Output of a DFT surrogate for possibly hypothetical materials (not first-principles results).

ML-r²SCAN with HSE06 band edges run on BaZrO3 [R-3c], vanadium dopant on a Zr site (remark: further charges may be stable) finished: transition level below conduction band (0/-1) = 1.93 eV
ML-r2SCAN run on ordered K0.5Na0.5Al0.5Ga0.5O2 [Pbca] finished: birefringence = 0.011
ML-r2SCAN run on Ir2CuGa [R-3m] finished: net magnetic moment = 0.000 μB/atom
ML-r2SCAN run on HfIrNi2 [P4/mmm] finished: interband ε2 (5 eV) = 10.3